Surrogate-model predictions

With surrogate r2SCAN, we obtain for Ge-site W with an adjacent Ge vacancy in the -2 charge state in GeO2 in P42/mnm (rutile) a migration barrier of 3.49 eV.